Values estimated by a neural network for real and hypothetical materials (not simulated directly):

ML-r²SCAN+rVV10 with HSE06 band edges gives F-43m BN(110) on Pm-3m BaSnO3(110), fit 2 a valence offset (film less substrate) of 1.30 eV.
ML-r²SCAN+rVV10 with HSE06 band edges gives I41/amd ZrSiO4(110) on Cmc21 Zn2PN3(100) a valence offset (film less substrate) of -3.11 eV.
ML-r²SCAN+rVV10 with HSE06 band edges predicts that P63/mmc Li3P (0001) deposited on F-43m InP (110) has a valence offset (film less substrate) of 0.35 eV.
ML-r²SCAN+rVV10 with HSE06 band edges predicts that R-3m BaSiF6 (11-20) deposited on F-43m CdTe (111)B has a valence offset (film less substrate) of -5.31 eV.